Si2C [I-42d] / ML-r2SCAN meta-GGA / effective mass of a hole (m*h): 0.45 m₀
InMn2AgSe4 [I-42m, tetragonal] / ML-r²SCAN+rVV10 / effective mass of a hole (m*h): 1.57 m₀
Au2SrBr8 [I422, tetragonal] / ML-r²SCAN+rVV10 / effective mass of a hole (m*h): 2.39 m₀
CaZn2SeO6 [I-4] / ML-r2SCAN meta-GGA / effective mass of a hole (m*h): 5.4 m₀
LiNiAcF6 [P312] / ML-r²SCAN+U / effective mass of a hole (m*h): 17.6 m₀
Sn8H24Si4MnN2S10 [I-4, tetragonal] / ML-r²SCAN+rVV10 / effective mass of a hole (m*h): 7.4 m₀
K2CaCrP4O14 [I-4m2] / ML-r2SCAN meta-GGA / effective mass of a hole (m*h): 8.8 m₀
C26H32N8O6S2 [P-1, triclinic] / ML-r²SCAN+rVV10 / effective mass of a hole (m*h): 10.7 m₀